Estimates from a network trained on simulations for possibly hypothetical materials.

cubic Ti3Bi2Al (Fd-3m) / ML-r2SCAN meta-GGA / shear modulus 43 GPa
tetragonal GaZr2NbO8 (I-42m) / ML-r2SCAN meta-GGA / shear modulus 50 GPa
monoclinic CsSeO2F (P21/m) / ML-r2SCAN meta-GGA / shear modulus 8 GPa
Ti4VSiSb2 (I4/mcm) / ML-r2SCAN meta-GGA / shear modulus 77 GPa
tetragonal ZrMo2Al4 (I4/mmm) / ML-r2SCAN meta-GGA / shear modulus 99 GPa
monoclinic La2Hf3SnAs13 (Cm) / ML-GGA-PBEsol / shear modulus 48 GPa
tetragonal BaFe (P4/mmm) / ML-r2SCAN meta-GGA / shear modulus 8 GPa
tetragonal Cu15Ta3Nb2S20 (P-42m) / ML-r2SCAN+rVV10 / shear modulus 27 GPa
orthorhombic CuSi2N3 (Imm2) / ML-r2SCAN meta-GGA / shear modulus 118 GPa
PtSb15Zn16Te48 (P1) / ML-r2SCAN+rVV10 / shear modulus 14 GPa
cubic CdMg4Sb4S (P-43n) / ML-r2SCAN+rVV10 / shear modulus 13 GPa
orthorhombic CoIrSi (Pnma) / ML-r2SCAN meta-GGA / shear modulus 93 GPa
tetragonal ErCrFe4Co4C2 (I4mm) / ML-r2SCAN meta-GGA / shear modulus 83 GPa
Ba4CeZr3O12 (Im-3m) / ML-r2SCAN meta-GGA / shear modulus 81 GPa
Ni6As5S (C2/m) / ML-GGA-PBEsol / shear modulus 51 GPa
tetragonal Sc4CoPt3 (I4/mmm) / ML-r2SCAN meta-GGA / shear modulus 55 GPa